Estimates for ideal, clean interfaces

cubic ScS (100) grown on orthorhombic BaSiN2 (010); ML-predicted r2SCAN+rVV10 (remark: this method failed a lab check: work of separation); work of separation 0.34 J/m²
RuAl(110) on CdF2(110) (fluorite structure); ML-predicted r2SCAN+rVV10 (remark: this method failed a lab check: a work of adhesion's change between two substrates); work of separation 1.57 J/m²
hexagonal AuSn (10-10) grown on orthorhombic BaZnF4 (010); ML-predicted r2SCAN+rVV10 (remark: this method failed a lab check: work of separation); work of separation 0.4 J/m²
P21/c Co2Al9(001) on Imma BaAg2(112); ML-predicted r2SCAN+rVV10; work of separation 1.87 J/m²
cubic Nb3Al2C (110) grown on cubic SrCl2 (110); ML-predicted r2SCAN+rVV10 (remark: this method failed a lab check: work of separation); work of separation 0.84 J/m²
orthorhombic ScGe (111) grown on orthorhombic Pd2B (010); ML-predicted r2SCAN+rVV10; work of separation 2.37 J/m²
cubic RbCaF3 (100) grown on SiC (110) (F-43m); ML-predicted r2SCAN+rVV10; work of separation 1.46 J/m²
cubic Au (111) grown on orthorhombic HfSi2 (010); ML-predicted r2SCAN+rVV10; work of separation 3.13 J/m²
Ti(0001) on Nb2C(0001) (anti-CdI2 structure); ML-predicted r2SCAN+rVV10 (remark: this method has passed no lab check, and failed one on pairs that react); work of separation 4.8 J/m²
tetragonal HfH2 (112) grown on orthorhombic GeAsSe (001); ML-predicted r2SCAN+rVV10 (remark: this method failed a lab check: work of separation); work of separation 1.11 J/m²
hexagonal MgB2 (10-11) grown on cubic ScPtSb (110); ML-predicted r2SCAN+rVV10 (remark: this method failed a lab check: work of separation); work of separation 1.97 J/m²
monoclinic MoO2 (100) grown on cubic LiBr (110); ML-predicted r2SCAN+rVV10 (remark: this method failed a lab check: work of separation); work of separation 0.63 J/m²
orthorhombic PbZrO3 (011) grown on tetragonal YPO4 (100); ML-predicted r2SCAN+rVV10; work of separation 0.88 J/m²
Fm-3m YH2(111) on Cmce CoGe2(110); ML-predicted r2SCAN+rVV10; work of separation 2.26 J/m²
P42/ncm AuI(001) on P-3m1 HfS2(0001); ML-predicted r2SCAN+rVV10; work of separation 0.22 J/m²
tetragonal CoPt (001) grown on cubic TaRuSb (110); ML-predicted r2SCAN+rVV10 (remark: this method failed a lab check: work of separation); work of separation 3.86 J/m²
orthorhombic IrSi (011) grown on monoclinic HfSe3 (001); ML-predicted r2SCAN+rVV10 (remark: this method failed a lab check: work of separation); work of separation 0.77 J/m²
K (110) in contact with PtSi (111); ML-predicted r2SCAN+rVV10 (remark: this method has passed no lab check, and failed one on pairs that react); work of separation 1.35 J/m²
W (110) (Pm-3n) grown on tetragonal GeO2 (110); ML-predicted r2SCAN+rVV10 (remark: this method failed a lab check: work of separation); work of separation 2.26 J/m²
trigonal PtSe2 (0001) grown on hexagonal CaAgAs (10-10); ML-predicted r2SCAN+rVV10 (remark: this method failed a lab check: work of separation); work of separation 0.79 J/m²
P42/mnm Ti2N(110) on Fm-3m Rb2PtCl6(111); ML-predicted r2SCAN+rVV10 (remark: this method failed a lab check: work of separation); work of separation 2.19 J/m²
cubic Nb3Pt (100) grown on tetragonal Sn (110); ML-predicted r2SCAN+rVV10; work of separation 3.17 J/m²
P-62m Pd2Si(11-21) on F-43m ScNiBi(110); ML-predicted r2SCAN+rVV10 (remark: this method failed a lab check: work of separation); work of separation 2.2 J/m²
orthorhombic Cu3Al (001) grown on cubic YbHg (100); ML-predicted r2SCAN+rVV10; work of separation 2.54 J/m²